Nb2AgAu in Pmma
functional: ML-r2SCAN meta-GGA
B0: 157 GPa

Ta41Si23 in No. 89
functional: ML-r2SCAN meta-GGA
B0: 226 GPa

Sr2MgAl7 in P4mm
functional: ML-r2SCAN meta-GGA
B0: 55 GPa

Au6Ag5In6 in Amm2
functional: ML-r2SCAN meta-GGA
B0: 95 GPa

Mg2Rh3Si in No. 166
functional: ML-r2SCAN meta-GGA
B0: 156 GPa

Ba4SrIn2Ge4Se6 in No. 140
functional: ML-r2SCAN meta-GGA
B0: 37.9 GPa

Ba3Sr6HfRu2 in No. 225
functional: ML-r2SCAN meta-GGA
B0: 18.1 GPa

LiHgRhF6 in P-31c
functional: ML-r2SCAN meta-GGA
B0: 67 GPa

Mg3Zr in No. 123
functional: ML-r2SCAN meta-GGA
B0: 50.8 GPa

K3Ir4P4 in No. 8
functional: ML-r²SCAN+rVV10
B0: 71 GPa

Ca16PtSi7O32 in No. 1
functional: ML-r2SCAN meta-GGA
B0: 98 GPa

Mo2AuB2 in No. 127
functional: ML-r2SCAN meta-GGA
B0: 276 GPa

Ti6AlGa2S15 in No. 55
functional: ML-r2SCAN meta-GGA
B0: 53 GPa

Sr4Ta2AlFeS6O6 in P-1
functional: ML-r²SCAN+U
B0: 72 GPa

TaSi3 in No. 187
functional: ML-r2SCAN meta-GGA
B0: 150 GPa

HfZrAl8Fe4Pd2 in No. 139
functional: ML-r2SCAN meta-GGA
B0: 132 GPa